Machine-learning estimates, not calculations

| Compound | Space group | System | Theory | Remark | Result |
|---|---|---|---|---|---|
| HfO2 | Pca21 | Al on Hf's site next to interstitial Cu | ML-estimated HSE | shallow levels aren't counted | transition level (0/-2) below E_c 0.84 eV |
| 4H-SiC | - | boron-cobalt pair (B(C)–Coᵢ) | ML-HSE | - | binding energy E_b (isolated defects minus complex) for B(C)′ + Coᵢ• -> (B(C)–Coᵢ)× 1.09 eV |